Properties predicted by machine learning for known or invented materials (not simulated directly):

* β-Ga2O3/β-(InxGa1−x)2O3 (x = 0.25) grown on β-Al0.5Ga1.5O3(001): an ML model of a dielectric-dependent hybrid + spin-orbit coupling (remark: this method failed a lab check) valence band offset (β-Ga2O3 relative to β-In0.5Ga1.5O3) -0.18 eV